Surrogate-model predictions

When a carbon substitutional on silicon complexed with a nitrogen interstitial (C_Si–N_i) in zinc blende Si0.5Ge0.5 (an ordered alloy) is calculated with ML-DFT-HSE06, the binding energy for (C_Si-N_i) (q = 0) from C_Si (q = 0) + N_i (q = 0) (energy cost of separating the pair) is 0.83 eV.

When an indium substitutional on hafnium complexed with a niobium substitutional on hafnium (InHf–NbHf) in m-hafnium oxide is calculated with estimated DFT-HSE06 (remark: shallow levels aren't counted), the (2-/-) charge transition level above the VBM is 4.74 eV.

We ran surrogate DFT-HSE06 on Te on Si's site next to interstitial Co in diamond cubic Si (Fd-3m) and found that its binding energy for (Te_Si-Co_i) (q = +1) from Te_Si (q = 0) + Co_i (q = +1) (energy cost of separating the pair) is 0.45 eV.

We ran ML-estimated DFT-HSE06 on a substitutional platinum impurity complexed with a sodium interstitial (Pt_Ge–Na_i) in germanium (Ge) and found that its binding energy for Fermi energy at mid-gap (energy cost of separating the pair) is 0.42 eV.

When a substitutional beryllium impurity complexed with a substitutional gallium impurity (BeC–GaC) in diamond (carbon) is calculated with ML-estimated DFT-HSE06, the binding energy for (Be_C-Ga_C) (q = +1) from Be_C (q = +1) + Ga_C (q = 0) (energy cost of separating the pair) is 4.86 eV.

When a nitrogen substitutional on arsenic complexed with an yttrium substitutional on gallium (NAs–YGa) in gallium arsenide (GaAs) is calculated with ML-estimated DFT-HSE06, the binding energy for neutral defects (energy cost of separating the pair) is 0.69 eV.

When an aluminum substitutional on lanthanum complexed with a phosphorus substitutional on lanthanum (AlLa–PLa) in hexagonal lanthanum oxide is calculated with ML-predicted DFT-HSE06 (remark: shallow levels aren't counted), the (3-/2-) charge transition level above the VBM is 4.8 eV.

When a manganese substitutional on magnesium complexed with a phosphorus substitutional on magnesium (MnMg–PMg) in magnesium oxide (MgO) is calculated with ML-estimated DFT-HSE06 (remark: shallow levels aren't counted), the (+/2+) charge transition level above the VBM is 2.91 eV.

We ran ML-estimated DFT-HSE06 on a nickel substitutional on silicon complexed with a hafnium vacancy defect (NiSi–VHf) in hafnon (hafnium silicate) and found that its binding energy for (Ni_Si-Vac_Hf) (q = -5) from Ni_Si (q = -1) + Vac_Hf (q = -4) (energy cost of separating the pair) is -0.62 eV.

We ran ML-predicted DFT-r2SCAN on vacancy-mediated lutetium diffusion on the germanium sublattice in rutile germanium dioxide (q = -5) and found that its migration barrier is 2.68 eV.

When a gallium substitutional on yttrium complexed with a zinc substitutional on yttrium (GaY–ZnY) in C-type yttrium oxide is calculated with surrogate DFT-HSE06 (remark: shallow levels aren't counted), the (-/0) charge transition level below the CBM is 4.36 eV.

When vacancy-mediated bismuth diffusion on the carbon sublattice in 4H-silicon carbide (q = +1) is calculated with estimated DFT-r2SCAN, the migration barrier is 5.67 eV.

We ran ML-predicted DFT-HSE06 on a gallium antisite on the zinc site complexed with a manganese substitutional on zinc (GaZn–MnZn) in IGZO (InGaZnO4) (#10) (an ordered alloy) and found that its binding energy for (Ga_Zn-Mn_Zn) (q = +3) from Ga_Zn (q = +1) + Mn_Zn (q = +2) (energy cost of separating the pair) is -0.65 eV.

When Pt_i migration in bixbyite scandium oxide (q = +1) is calculated with ML-estimated DFT-HSE06, the migration barrier is 1.49 eV.

We ran ML-DFT-HSE06 on Ga on O's site next to Mo on Ga's site in beta-Ga2O3 (C2/m) and found that its binding energy for Fermi level at the host's own trapped hole's level (energy cost of separating the pair) is -3.23 eV.

We ran ML-predicted DFT-HSE06 on a carbon substitutional on oxygen complexed with a rhenium substitutional on titanium (CO–ReTi) in rutile (titanium dioxide) and found that its binding energy for neutral defects (energy cost of separating the pair) is 1.44 eV.

We ran ML-DFT-HSE06 on a boron substitutional on silicon complexed with a lithium interstitial (B_Si–Li_i) in β-silicon nitride (remark: shallow levels aren't counted) and found that its (2-/0) charge transition level above the VBM is 5.36 eV.

When a beryllium vacancy defect complexed with a chromium interstitial (Vac_Be–Cr_i) in wurtzite beryllium oxide is calculated with ML-estimated DFT-HSE06 (remark: shallow levels aren't counted), the (0/2+) charge transition level above the VBM is 2.18 eV.

We ran ML-predicted DFT-HSE06 on a tellurium substitutional on nitrogen complexed with a zinc substitutional on aluminum (TeN–ZnAl) in aluminum nitride (AlN) and found that its binding energy for (Te_N-Zn_Al) (q = +1) from Te_N (q = +1) + Zn_Al (q = 0) (energy cost of separating the pair) is 1.73 eV.

When a rhenium substitutional on aluminum complexed with a cobalt interstitial (Re_Al–Co_i) in aluminum arsenide (AlAs) is calculated with ML-DFT-HSE06, the binding energy for Fermi energy at the conduction band edge (energy cost of separating the pair) is 0.83 eV.

We ran estimated DFT-HSE06 on B on Zn's site next to a vacancy of S in zinc-blende ZnS (F-43m) and found that its binding energy for (B_Zn-Vac_S) (q = +1) from B_Zn (q = +1) + Vac_S (q = 0) (energy cost of separating the pair) is 0.32 eV.

We ran ML-DFT-HSE06 on a boron substitutional on molybdenum complexed with a molybdenum vacancy defect (BMo–VMo) in 2H-molybdenum disulfide (#194) and found that its binding energy for (B_Mo-Vac_Mo) (q = 0) from B_Mo (q = 0) + Vac_Mo (q = 0) (energy cost of separating the pair) is 1.61 eV.

We ran estimated DFT-HSE06 on a lanthanum substitutional on boron complexed with a manganese substitutional on boron (LaB–MnB) in c-boron nitride and found that its binding energy for (La_B-Mn_B) (q = +1) from La_B (q = 0) + Mn_B (q = +1) (energy cost of separating the pair) is 0.79 eV.

We ran estimated DFT-HSE06 on a scandium substitutional on gallium complexed with an oxygen interstitial (Sc_Ga–O_i) in gallium nitride (GaN) and found that its binding energy for (Sc_Ga-O_i) (q = -2) from Sc_Ga (q = 0) + O_i (q = -2) (energy cost of separating the pair) is 0.81 eV.

We ran ML-predicted DFT-HSE06 on a boron substitutional on tungsten complexed with a silicon substitutional on tungsten (BW–SiW) in 2H-tungsten diselenide and found that its binding energy for Fermi energy at the conduction band edge (energy cost of separating the pair) is -1.28 eV.

We ran ML-DFT-HSE06 on a silver substitutional on lanthanum complexed with a silicon substitutional on aluminum (AgLa–SiAl) in rhombohedral perovskite lanthanum aluminate (remark: shallow levels aren't counted) and found that its (-/0) charge transition level above the VBM is 0.96 eV.

We ran ML-estimated DFT-HSE06 on a molybdenum substitutional on tungsten complexed with a rhenium substitutional on tungsten (MoW–ReW) in 2H-tungsten disulfide (#194) and found that its binding energy for (Mo_W-Re_W) (q = -1) from Mo_W (q = 0) + Re_W (q = -1) (energy cost of separating the pair) is -0.15 eV.

We ran ML-estimated DFT-HSE06 on a germanium substitutional on zirconium complexed with a germanium substitutional on zirconium (GeZr–GeZr) in ordered Hf0.5Zr0.5O2 (#7) (an ordered alloy) and found that its binding energy for Fermi energy at mid-gap (energy cost of separating the pair) is 0.36 eV.

When a sulfur substitutional on oxygen complexed with a nickel interstitial (S_O–Ni_i) in sinoite (disilicon dinitride oxide) is calculated with ML-estimated DFT-HSE06 (remark: shallow levels aren't counted), the (+/2+) charge transition level above the VBM is 0.46 eV.

When a tungsten substitutional on aluminum complexed with a zinc substitutional on aluminum (WAl–ZnAl) in α-alumina is calculated with ML-estimated DFT-HSE06, the binding energy for Fermi energy at the conduction band edge (energy cost of separating the pair) is -0.82 eV.

We ran ML-predicted DFT-HSE06 on Al_i migration in bixbyite indium oxide (q = +1) and found that its migration barrier is 1.27 eV.

We ran ML-predicted DFT-HSE06 on Pd_i migration in ordered zinc blende In0.5Ga0.5As (q = +2) and found that its migration barrier is 0.52 eV.